Estimates, from a fitted model

Columns: ML-estimated elastic constant C12 [gigapascals]; ML-estimated total thermal conductivity [W/m·K]
Al4Mn2O13Tm2 = 132 3.3
Ca3F15Gd2K3 = 35.5 2.1
La10In5CuPt12 = 75 10
Dy1.25Tb0.75Ni1.94Cd (space group P4/mbm) = 62 20
Al6Ge5Mg3O22 = 88 4.8
AlCoW = 157 19
F6TiZn (space group R-3) = 8.4 3.0
La2Mg3O12Si3 = 82 3.0
Zn0.74V0.018Fe0.162Mg0.08Al1.99O4 = 172 7.8
F6NiZr = 5.4 3.0
Cd6Co9P10 = 78 19
BrKN3 (space group P2_13) = 13.3 1.3
AsO4Rh (space group P3_121) = 51 9
Sr4Sn3O9F2 = 85 2.5
cesium zinc trifluoride = 34.0 2.0
Nb0.1Mo0.9 = 156 100
Ti0.15Zr0.85O2 = 136 3.2
I6Na2Te = 10.5 0.49
I2Li4O19V6Zn3 = 41.6 1.6
ZrFe0.36Co1.64 = 115 13
CCr2Ge2Sm = 87 5.6
HfY = 44.8 17
Sr2Ni2TiSn6 = 49.6 9
CoCrPd = 131 25
Pt0.7Ru0.3 = 227 72
PbMg0.4Nb0.6O3 = 78 1.5
GaSm3 = 33.3 6.5
Ce4O3 = 36.6 5.6
indium antimonate = 115 30
germanium carbide = 114 536
Al0.8Co5.688Mn0.632W0.88 (space group Pm-3m) = 160 17
B2CErIr2 = 174 19